Machine-learning estimates, not calculations

{"compound": "ordered Hf0.5Zr0.5O2", "space_group": "Pc, no. 7", "system": "silver atom occupying a zirconium lattice site next to chromium in an interstitial position, compositionally ordered alloy", "method": "estimated DFT-HSE06", "remark": "shallow levels aren't counted", "E(-2/-1) - E_VBM [eV]": 3.57}
{"compound": "alpha-quartz O2Si", "space_group": "P3_221, no. 154", "system": "arsenic atom occupying an oxygen lattice site next to a carbon atom occupying an oxygen lattice site", "method": "estimated DFT-HSE06", "remark": "shallow levels aren't counted", "E(-3/-1) - E_VBM [eV]": 6.74}
{"compound": "cubic In2O3", "system": "lutetium atom occupying an indium lattice site next to a sulfur atom occupying an oxygen lattice site", "method": "ML-estimated DFT-HSE06", "remark": "shallow levels aren't counted", "E(+4/+6) - E_VBM [eV]": 0.67}
{"compound": "monoclinic HfO2", "space_group": "P21/c", "system": "C on Hf's site next to P on O's site", "method": "surrogate DFT-HSE06", "remark": "shallow levels aren't counted", "E(+5/+7) - E_VBM [eV]": 0.96}